Surrogate-model predictions for possibly hypothetical materials (not first-principles results)

A (0001) slab of Ge$_{5}$Se$_{6}$ (space group R$\bar{3}$m) was studied in ML-r2SCAN+rVV10, where its E$_{vac}$ − E$_{F}$ equals 5.29 eV.

Within ML-r2SCAN+rVV10, a (2$\bar{1}$$\bar{1}$2) slab of K$_{2}$Tm$_{6}$Te$_{9}$ (space group P$\bar{3}$1m) is found to have an E$_{vac}$ − E$_{F}$ of 3.31 eV.

Within ML-DFT-r2SCAN, a (10$\bar{1}$1) slab of Ti$_{2}$NS$_{2}$ (space group R$\bar{3}$m) is found to have an E$_{vac}$ − E$_{F}$ of 5.40 eV.

Within ML-DFT-r2SCAN, a (11$\bar{2}$6) slab of Ba$_{3}$Si$_{2}$ (space group R$\bar{3}$) is found to have an E$_{vac}$ − E$_{F}$ of 2.25 eV.

Within ML-r2SCAN+D4, the (01-15) surface of Sb8N3 (space group R-3m) is found to have an E$_{vac}$ − E$_{F}$ of 4.30 eV.

A (100) slab of Te$_{15}$Ir$_{2}$Pd$_{4}$W$_{2}$ (space group P$\bar{4}$) was studied in ML-DFT-PBEsol, where its E$_{vac}$ − E$_{F}$ equals 4.79 eV.

A (221) slab of ZrCuPt$_{2}$ (space group P4/mmm) was studied in ML-DFT-PBEsol, where its E$_{vac}$ − E$_{F}$ equals 4.41 eV.

Within ML-DFT-r2SCAN, a (10$\bar{2}$) slab of ordered Hf$_{1.25}$Zr$_{3.75}$Mg (space group Pm) is found to have an E$_{vac}$ − E$_{F}$ of 3.68 eV.

Within ML-DFT-r2SCAN, the (110) surface of YSc2Al8In (space group F-43m) is found to have an E$_{vac}$ − E$_{F}$ of 4.07 eV.

A (01$\bar{1}$8) slab of Sr$_{3}$EuZrGe$_{2}$N$_{4}$ (space group R$\bar{3}$m) was studied in ML-DFT-r2SCAN, where its E$_{vac}$ − E$_{F}$ equals 2.49 eV.

A (01$\bar{1}$2) slab of Ta$_{20}$Sb$_{7}$ (space group R$\bar{3}$) was studied in ML-r2SCAN+rVV10, where its E$_{vac}$ − E$_{F}$ equals 4.19 eV.

A (100) slab of Ta$_{2}$WRe (space group P4$_{2}$/mmc) was studied in ML-DFT-r2SCAN, where its E$_{vac}$ − E$_{F}$ equals 4.39 eV.

Within ML-DFT-r2SCAN, a (013) slab of Ni$_{2}$MoCo$_{2}$ (space group Immm) is found to have an E$_{vac}$ − E$_{F}$ of 4.82 eV.

The (100) surface of CuPCl (space group C2/m) was studied in ML-r2SCAN+rVV10, where its E$_{vac}$ − E$_{F}$ equals 5.52 eV.

Within ML-DFT-r2SCAN, a (111) slab of La$_{4}$Pd$_{2}$Sn$_{5}$ (space group C2/m) is found to have an E$_{vac}$ − E$_{F}$ of 3.31 eV.

Within ML-DFT-r2SCAN, a (20$\bar{2}$1) slab of W$_{3}$Au$_{2}$N$_{2}$ (space group P6$_{3}$/mmc) is found to have an E$_{vac}$ − E$_{F}$ of 4.91 eV.

Within ML-DFT-r2SCAN, a (111) slab of YAu$_{3}$Co$_{2}$ (space group Pnma) is found to have an E$_{vac}$ − E$_{F}$ of 4.17 eV.

The (110) surface of TiMoP2 (space group Imm2) was studied in ML-DFT-r2SCAN, where its E$_{vac}$ − E$_{F}$ equals 4.21 eV.

The (30-31) surface of Mo2Ag2C3 (space group P63/mmc) was studied in ML-DFT-r2SCAN, where its E$_{vac}$ − E$_{F}$ equals 4.54 eV.

Within ML-DFT-r2SCAN, a (10$\bar{1}$4) slab of Ti$_{4}$ZrO$_{4}$ (space group R$\bar{3}$m) is found to have an E$_{vac}$ − E$_{F}$ of 3.11 eV.

A (001) slab of LaGa$_{4}$Ni$_{2}$Bi$_{4}$ (space group Cmcm) was studied in ML-DFT-r2SCAN, where its E$_{vac}$ − E$_{F}$ equals 4.05 eV.

Within ML-DFT-r2SCAN, the (001) surface of Pd5Sb2 (space group C2/m) is found to have an E$_{vac}$ − E$_{F}$ of 4.62 eV.

Within ML-DFT-r2SCAN, a (310) slab of TiPd$_{3}$ (space group Pm$\bar{3}$m) is found to have an E$_{vac}$ − E$_{F}$ of 4.48 eV.

Within ML-DFT-r2SCAN, a (110) slab of Sr$_{3}$La$_{4}$Sc$_{2}$Al$_{5}$Ag$_{12}$ (space group Pmc2$_{1}$) is found to have an E$_{vac}$ − E$_{F}$ of 3.09 eV.

Within ML-r2SCAN+rVV10, a (115) slab of TiTaBi$_{2}$ (space group P$\bar{1}$) is found to have an E$_{vac}$ − E$_{F}$ of 4.27 eV.

A (10$\bar{1}$4) slab of MgIn$_{2}$Si$_{2}$Sb$_{2}$ (space group R$\bar{3}$m) was studied in ML-DFT-r2SCAN, where its E$_{vac}$ − E$_{F}$ equals 4.39 eV.

A (0001) slab of HfSb (space group P6$_{3}$/mmc) was studied in ML-DFT-r2SCAN, where its E$_{vac}$ − E$_{F}$ equals 4.72 eV.

The (2-1-13) surface of ThCd7Ru2 (space group R3) was studied in ML-DFT-r2SCAN, where its E$_{vac}$ − E$_{F}$ equals 3.93 eV.

A (103) slab of CoSn$_{4}$ (space group I4$_{1}$/acd) was studied in ML-DFT-r2SCAN, where its E$_{vac}$ − E$_{F}$ equals 4.27 eV.

Within ML-DFT-r2SCAN, the (10-10) surface of Sc2MgZr2 (space group P-3m1) is found to have an E$_{vac}$ − E$_{F}$ of 3.40 eV.

A (11$\bar{2}$4) slab of Ti$_{4}$GaSnN$_{2}$ (space group P$\bar{6}$m2) was studied in ML-DFT-r2SCAN, where its E$_{vac}$ − E$_{F}$ equals 3.66 eV.

Within ML-DFT-r2SCAN, a (0001) slab of Ti$_{2}$W$_{3}$Al (space group P6$_{3}$/mmc) is found to have an E$_{vac}$ − E$_{F}$ of 4.05 eV.